Machine-learning estimates, not calculations

Compound & Method & Remark & Result \\
\hline
Fm-3m CoSi2(111) on P63/mmc Tb(0001) & surrogate r2SCAN+rVV10 & - & work per unit area to separate the interface into two free surfaces 4 J/m² \\
Pm-3m HoHg(100) on Pm-3m HfIr3(100) & surrogate r2SCAN+rVV10 & - & work per unit area to separate the interface into two free surfaces 4.46 J/m² \\
PrCd(111)/rhombohedral alumina(0001) interface & surrogate r2SCAN+rVV10 & this method failed a lab check: work of separation & work per unit area to separate the interface into two free surfaces 2 J/m² \\
strontium uranate (01-12)/bismuth oxyselenide (101) interface & surrogate r2SCAN+rVV10 & - & work per unit area to separate the interface into two free surfaces 0.5 J/m² \\
Im-3m Cs(100) on I41/amd WB(001) & surrogate r2SCAN+rVV10 & - & work per unit area to separate the interface into two free surfaces 0.89 J/m² \\
hafnium(0001) coating on Al-terminated titanium aluminum carbide 312 (0001) & surrogate r2SCAN+rVV10 & this method has passed no lab check, and failed one on pairs that react & reversible work per unit area to separate the interface into two free surfaces 3.63 J/m² \\
lanthanum tristannide (100)/ScRh3(100) interface & surrogate r2SCAN+rVV10 & - & work per unit area to separate the interface into two free surfaces 3.68 J/m² \\
cobalt(II,III) oxide (110)/strontium fluoride (110) interface & surrogate r2SCAN+rVV10 & - & work per unit area to separate the interface into two free surfaces 1.11 J/m² \\
copper germanium telluride (010)/chromium(100) interface & surrogate r2SCAN+rVV10 & - & work per unit area to separate the interface into two free surfaces 1.8 J/m² \\
thulium(10-10)/LaCu2(0001) interface & surrogate r2SCAN+rVV10 & - & work per unit area to separate the interface into two free surfaces 2.89 J/m² \\
molybdenum diselenide (0001)/xenon tetrafluoride (10-2) interface & surrogate r2SCAN+rVV10 & - & work per unit area to separate the interface into two free surfaces 0.25 J/m² \\
I-42d CuInS2(110) on P213 ZrOS(110) & surrogate r2SCAN+rVV10 & - & work per unit area to separate the interface into two free surfaces 1.17 J/m² \\
titanium disilicide (010) (Cmcm)/lanthanum oxytelluride (102) interface & surrogate r2SCAN+rVV10 & this method failed a lab check: work of separation & work per unit area to separate the interface into two free surfaces 1.17 J/m² \\
CuZn(110) coating on disilicon dinitride oxide (110) & surrogate r2SCAN+rVV10 & this method failed its lab check & reversible work per unit area to separate the interface into two free surfaces 1.66 J/m² \\
palladium diarsenide (111)/Ta4AlC3(0001) interface & surrogate r2SCAN+rVV10 & - & work per unit area to separate the interface into two free surfaces 3.56 J/m² \\
platinum manganese (101)/TaIr3(111) interface & surrogate r2SCAN+rVV10 & - & work per unit area to separate the interface into two free surfaces 4.84 J/m² \\